Predictions of a model fitted to DFT for known or invented materials (not calculations).

Pd$_{2}$NiB [Pmma, No. 51] was studied in ML-r2SCAN, where its B/G equals 3.66.
Within ML-r2SCAN, Ag$_{3}$CuCa$_{4}$ [Pmm2, No. 25] is found to have a B/G of 2.32.
Within ML-r2SCAN, Ga$_{9}$La$_{3}$Pd [C2/c, No. 15] is found to have a B/G of 1.72.
Zn$_{3}$Ir$_{2}$Ba [Cmcm, No. 63] was studied in ML-r2SCAN, where its B/G equals 3.60.